Approximate values from a learned model for materials that may not exist

A H interstitial defect (H_{i}) in La2Ca2O5 in No. 64 was studied in an ML model of the study of a defect (r2SCAN, against HSE06's band edges) (remark: further charges may be stable), where its defect formation energy for a midgap Fermi level, minimized over the allowed atomic chemical potentials equals 0.86 eV.
Within ML-r2SCAN+rVV10, amorphous Ge56Ga26As18 oxide (remark: a learned potential made the glass) is found to have an E of 52.0 GPa.